Rough figures, taken from calculations and perturbed at random

The C vacancy next to the Mg-on-C substitution in diamond was studied in approximate HSE06, where its defect-pair binding energy for Mg_C(+1) + v_C(0) → Mg_C–v_C(+1) equals 8.33 eV.

A single H interstitial and one Ta atom in place of a host Zr atom side by side in monoclinic ZrO2 was studied in approximate HSE06, where its binding energy (positive if they attract) (Ta_Zr(+1) + H_i(+1) → Ta_Zr–H_i(+2)) equals -0.12 eV.

Within approximate HSE06, the Te_P-Te_P pair in zinc-blende GaP is found to have a fixed-charge binding energy for Te_P(+1) + Te_P(+1) → Te_P–Te_P(+2) of -0.4 eV.

Within approximate HSE06, Al substituting for Zr as a nearest neighbour of one La atom in place of a host Hf atom in Hf0.5Zr0.5O2 in hafnia's polar orthorhombic form, with Hf and Zr in alternate (001) planes (remark: the host may rearrange around Al_Zr–La_Hf(0)) is found to have a binding energy of the 0 complex of 1.2 eV.

Within approximate HSE06, an O_N substitution next to a vacancy on the silicon site in β-Si3N4 (remark: the host may rearrange around O_N–v_Si(-1); O_N–v_Si can rearrange into a lower defect; v_Si can rearrange into a lower defect) is found to have a binding energy for O_N(+1) + v_Si(-2) → O_N–v_Si(-1) of 3.36 eV.

Within approximate HSE06, the Ge_Al-S_N complex in wurtzite AlN is found to have a binding energy (positive if they attract) (Ge_Al(-1) + S_N(+1) → Ge_Al–S_N(0)) of 1.14 eV.

Within approximate HSE06, a complex of nitrogen substituting for oxygen and a gallium vacancy in beta-Ga2O3 (remark: N_O–v_Ga can rearrange into a lower defect; v_Ga can rearrange into a lower defect) is found to have a neutral-state association energy of 2.69 eV.

The Si-on-In substitution and one N atom in place of a host O atom on neighbouring sites in bixbyite In2O3 [Ia-3] was studied in approximate HSE06 (remark: N_O–Si_In(+5) has rearranged away from the named sites; N_O–Si_In(+5) may not be converged; the host may rearrange around N_O–Si_In(+5)), where its binding energy (attraction positive) for N_O(+4) + Si_In(+1) → N_O–Si_In(+5) equals 0.06 eV.

Within approximate HSE06, a complex of a F_O substitution and zirconium on the aluminum site in alpha-Al2O3 [R-3c] (remark: some electrons of F_O–Zr_Al(-3) may be the host's own) is found to have a fixed-charge binding energy for F_O(-1) + Zr_Al(-1) + e⁻ → F_O–Zr_Al(-3) of 2.88 eV.

Within approximate HSE06, substitutional Zr on the La site immediately neighbouring the Si_La substitutional defect in hexagonal La2O3 [P-3m1] (remark: the host may rearrange around Si_La–Zr_La(+3)) is found to have an energy released by the reaction Si_La(+1) + Zr_La(+1) + h⁺ → Si_La–Zr_La(+3) of 0.3 eV.

F occupying one O site adjacent to the N_O substitutional defect in o-HfO2 [Pca21] was studied in approximate HSE06, where its complex binding energy, F_O(+1) + N_O(+1) → F_O–N_O(+2) equals -0.24 eV.

Within approximate HSE06, an extra Na atom between lattice sites directly beside the B-on-Si substitution in alpha-quartz SiO2 [P3221] (remark: the host may rearrange around B_Si–Na_i(-2); some electrons of B_Si–Na_i(-2) may be the host's own; the host may rearrange around Na_i(-1)) is found to have a binding energy of the -2 complex of -0.47 eV.